Machine-learned estimates follow: all values approximate what the named method would give, and none is a calculation or measurement. Some random noise has been added.

Within the estimated r2SCAN approximation, the work of separation for Ni(111) on corundum-type Ga2O3(0001) with 1/4 ML of B where the two meet (remark: not checked against measurements) takes the value 2.9 J/m².
In the estimated r2SCAN description of the Na interstitial at the interface of Si(001) with an overlayer of amorphous Nb2O5 (remark: an idealized interface; a learned potential made the glass), the dopant segregation energy (positive if the dopant prefers the semiconductor interior to every interface site) is about -3.7 eV.
For the nearest-neighbour configuration of substitutional Nb on the Si site and interstitial Au in SiGe, ordered as zinc blende (the real alloy is random), estimated HSE06 gives the neutral-state binding energy as 1.14 eV.
As for a layer of Pd(001) on a substrate of Al2O3(11-20) (corundum structure) with B at a dose of 1.3e15 cm^-2 sandwiched between them (remark: this method failed a lab check: a work of adhesion's change between two substrates), the relaxed adhesion energy (work per area to split the interface, minimized over which surface keeps the impurity) with estimated r2SCAN+rVV10 comes out at 1.1 J/m2.
The estimated r2SCAN data give the work of adhesion (energy per area to part the interface into relaxed surfaces, leaving the impurity where the energy is lower) for the Sn(100)/TaC(001) (rock salt structure) interface with 7.3 Cl atoms per square nanometre (remark: not checked against measurements) as about 0.2 J/m².
Using estimated HSE06, we find that the pairwise binding energy for a complex of a substitutional Ti atom and the Cu_i defect at nearest-neighbour separation in germanium (remark: all defects neutral) is 0.6 eV.
We report the estimated HSE06 total binding energy (neutral cluster relative to all its separate neutral parts, positive if bound) for a vacant site bordered by two Sb in substitutional positions in Si (Fd-3m) as about 3.6 eV.
Modelling Si (Fd-3m) containing the Hf_Si substitutional defect and interstitial Li as nearest neighbours with estimated HSE06, one finds that the neutral-state binding energy is about 0.27 eV.
For the relaxed work of separation for a layer of Rh(111) on a substrate of fluorite-type ThO2(111) with 12.9 atoms/nm² of S sandwiched between them (remark: this method failed a lab check: a work of adhesion's change between two substrates), the estimated r2SCAN+rVV10 value is 0.5 J/m2.
Estimated relaxed work of adhesion for Be(0001)/Nb-ended aluminium diboride-type NbB2(0001) with an amount of C equivalent to 1/2 ML between film and substrate (remark: not checked against measurements) (estimated r2SCAN): 4.08 J/m².
For an interface between RhGe (MnP type) and Si(001) containing an extra vanadium atom between lattice sites (remark: an idealized interface), the bulk-to-interface segregation energy at the estimated r2SCAN level of theory is -1.8 eV.
